Please note that all values here are machine-learned estimates of the indicated method's results, not actual calculations or measurements. Some random noise has been added.

Entry for an extra W atom between lattice sites sitting between the LaGe (relaxed from COD 7222537) film and the Ge(110) surface (remark: an idealized interface): estimated r2SCAN interfacial segregation energy = -3.63 eV.
With estimated r2SCAN, the bulk-to-interface segregation energy for one Ti atom in an interstitial position where Ni3Ge meets Si(110) (remark: an idealized interface) is -1.74 eV.
Q: What is the estimated r2SCAN best-site segregation energy (interface minus semiconductor interior) for the Al_Si substitutional defect where Ti2AlN meets Si(110) (remark: an idealized interface)? A: -1.24 eV.
When an interface between TiSi2 (C54) and SiGe(110) containing the Mo_i defect (remark: an idealized interface) is treated with estimated r2SCAN, the interface segregation energy (referenced to the dopant inside the semiconductor, negative if the best interface site attracts it) is -2.17 eV.
For the dopant segregation energy (best interface site relative to the semiconductor interior, negative if the interface is preferred) of the As-on-Si substitution at an interface site in the Au (fcc)/Si(111) stack (remark: an idealized interface), estimated r2SCAN yields about -0.99 eV.
Note that the estimated r2SCAN segregation energy for an interface between VSi2 and Si(110) containing one Fe atom in an interstitial position (remark: an idealized interface) is -2.4 eV.
For a system consisting of N at an interstitial site at the interface of Tl on SiGe(001) (remark: an idealized interface), the estimated r2SCAN solute segregation energy (energy with the dopant at its preferred interface site less that with it in the semiconductor) is -1.7 eV.
Estimated r2SCAN segregation energy (energy change on moving the dopant from inside the semiconductor to its most stable interface site) for Ta at an interstitial site at the Si(110) face beneath a layer of Hf2Cu (remark: an idealized interface): -1.93 eV.
In the case of an extra B atom between lattice sites at the interface between amorphous Hf0.7Al0.3O1.59N0.18 and SiGe(001) (remark: an idealized interface; a learned potential made the glass), the bulk-to-interface segregation energy from estimated r2SCAN is -2.17 eV.
This section concerns a substitutional Ga atom at the interface of ErS on SiGe(110) (remark: an idealized interface), whose segregation energy (dopant energy at the best interface site minus that inside the semiconductor) in estimated r2SCAN is -0.6 eV.
The estimated r2SCAN value of the interfacial segregation energy (energy at the preferred interface site, taking the semiconductor interior as zero) for one Ga atom in place of a host Ge atom at the Rh2Ge/Ge(111) interface (remark: an idealized interface) is -0.5 eV.
The table lists the estimated r2SCAN best-site segregation energy (interface minus semiconductor interior) for Se substituting for Si at the interface of Si(110) with an overlayer of W (remark: an idealized interface) as about -1.9 eV.
If estimated r2SCAN is used for one N atom in an interstitial position at the interface of SiGe(110) with an overlayer of Co (remark: an idealized interface), the resulting segregation energy (best interface site versus semiconductor bulk, negative values favour pile-up) is -1.5 eV.
Property: dopant segregation energy (positive if the dopant prefers the semiconductor interior to every interface site); system: a single Zn atom replacing Si located at the Si(110)/ErSi boundary (remark: an idealized interface); estimated r2SCAN value: -1.9 eV.
Next is an interface between HfC and SiGe(001) containing a single Li interstitial (remark: an idealized interface), where estimated r2SCAN puts the segregation energy (final minus initial energy as the dopant leaves the semiconductor interior for the best interface site) at about -1.2 eV.
With estimated r2SCAN, the minimum segregation energy (interface minus semiconductor interior, at the most favourable site) for the Ta interstitial at the interface between WSi2 (MoSi2 type) and Si(001) (remark: an idealized interface) is -2.67 eV.
